A fitted model's guesses for materials that may not exist (not calculations):

orthorhombic RuP2(010) on trigonal HfS2(0001), coincidence cell 2 by ML-r2SCAN+rVV10 with HSE06 band edges => VBO (RuP2 relative to HfS2) 0.4 eV
digallium trisulfide (I41/amd), point defect Ga_S by ML-r2SCAN with HSE06 band edges (remark: further charges may be stable) => (+1/0) CTL above the VBM 1.8 eV
As2Fe5(3 0 -1) surface (C2/c) by ML-DFT (r2SCAN) => workfunction 4.5 eV
cubic CdTe(110) on trigonal TiS2(0001) by ML-r2SCAN+rVV10 with HSE06 band edges => VBO (CdTe relative to TiS2) 0.2 eV
GdN8Sc5W(1 0 3) surface (Immm) by ML-DFT (r2SCAN) => surface energy 1.4 J/m²
a-In-Ta-Lu (35 at.% Ta and 21 at.% Lu, balance In) by ML-DFT (r2SCAN) (remark: a learned potential made the glass) => dielectric constant κ (static) 19
MoNi3O6 (R3) by ML-r2SCAN+U (remark: without LO-TO splitting) => top zone-centre optical mode 774 cm^-1
R-3m CuInO2(11-20) on P-62m CaP(10-10) by ML-r2SCAN+rVV10 (remark: this method failed a lab check) => work of separation per unit area 1.9 J/m²
AgGaSTe(0 1 0) surface (Cc) by ML-r2SCAN+rVV10 => IP 5.7 eV
lithium indium double tungstate (P2/c), point defect F_O by ML-r2SCAN with HSE06 band edges (remark: further charges may be stable) => (+1/0) CTL above the VBM 3.8 eV
monolayer ZrS3 on Pt3Sn(111) by ML-r2SCAN+rVV10 with HSE06 band edges (remark: this method failed a lab check) => Schottky barrier height for electrons 0.2 eV
SiGe3–amorphous Sn0.9P0.1O2.05 interface by ML-r2SCAN with hybrid band edges (remark: a learned potential made the glass; this method failed a lab check) => conduction band offset (Sn0.9P0.1O2.05 minus SiGe3) -0.8 eV
GaAlSb2 (P-4m2), interstitial Al, in the growth that favours it most by ML-r2SCAN+rVV10 with HSE06 band edges (remark: further charges may be stable) => defect formation energy E^f for a mid-gap Fermi level 2.2 eV
interface of LaAlxLu1−xO3 (x = 0.5) with YInO3, pseudomorphic on KTaO3(001) by an ML model of a dielectric-dependent hybrid + SOC (remark: this method failed a lab check) => VBO (LaAl0.5Lu0.5O3 relative to YInO3) 0.1 eV
HgP2 (Pna21), point defect O_P, under the most favorable growth conditions for the defect by ML-r2SCAN with HSE06 band edges (remark: further charges may be stable) => defect formation energy E^f for a mid-gap Fermi level 1.9 eV
interface of GaN with CdxZn1−xO (x = 0.0625), pseudomorphic on GaN(10−10) by ML-HSE06 + SOC (remark: this method failed a lab check) => VBO (GaN relative to Cd0.0625Zn0.9375O) -0.1 eV
4H-SiC–amorphous SiO1.71P0.19 interface by ML-r2SCAN with hybrid band edges (remark: a learned potential made the glass; this method failed a lab check) => conduction band offset (Si1O1.71P0.19 minus 4H-SiC) 3.4 eV
NbNpO11TeY2 (R-3) by ML-DFT (r2SCAN) => effective mass of holes 13 m0
CuLiS3Ti (Pnma), point defect Mn_Cu, under the most favorable growth conditions for the defect by ML-r2SCAN with HSE06 band edges (remark: further charges may be stable) => defect formation energy E^f for a mid-gap Fermi level 0.2 eV
α-Ga(100)/orthorhombic K2S3(100) stack by ML-r2SCAN+rVV10 (remark: this method failed a lab check) => work of separation per unit area 0.7 J/m²
non-crystalline Al-Ga-Ge-O (cation ratio Al:Ga:Ge = 45:39:16) by ML-r2SCAN+rVV10 (remark: a learned potential made the glass) => energy of formation -2.5 eV atom⁻¹
interface of YAlxSc1−xO3 (x = 0.5) with LaGaxSc1−xO3 (x = 0.5), pseudomorphic on LaScO3(001) by an ML model of a dielectric-dependent hybrid + SOC (remark: this method failed a lab check) => VBO (YAl0.5Sc0.5O3 relative to LaGa0.5Sc0.5O3) 0.0 eV
Y3RhPt2Sn3 (P-62m) by ML-DFT (r2SCAN) => bulk resistivity at room temperature 24 uOhm cm
BaCo2Se3 (P21/m), at T = 300 K by ML-r2SCAN+rVV10 => κ_lat without phonon-isotope scattering 0.8 W m-1 K-1
Rb3Y3CrBS9 (P-1) by ML-DFT (r2SCAN) => ΔHf -1.7 eV atom⁻¹
Mg8Se11SnSr4Te2 (Pc) by ML-r2SCAN+rVV10 => electron effective mass m* 0.6 m0
Fe in the Al matrix (T = 900 K) by ML-DFT (r2SCAN) => ΔG_seg (bulk → GB) -0.3 eV
Ge2Sc3Se (P-4m2) by ML-DFT (r2SCAN) => G 43 GPa
Sc3Pa2In9Bi8S4 (P2/m) by ML-hybrid DFT (HSE06) => estimated VBM–CBM gap 0.0 eV
non-crystalline Ba-Na-Ta-O (cation ratio Ba:Na:Ta = 66:32:2) by ML-r2SCAN with HSE06's shift (remark: a learned potential made the glass; this method failed a lab check) => estimated Tauc bandgap Eg 3.4 eV
CdV2O4 (I41/a) by ML-r2SCAN+U => ΔHf -2.2 eV atom⁻¹
GaPt on amorphous SiO2 by ML-DFT (r2SCAN) (remark: a learned potential made the glass; this method failed a lab check) => effective metal work function 4.3 eV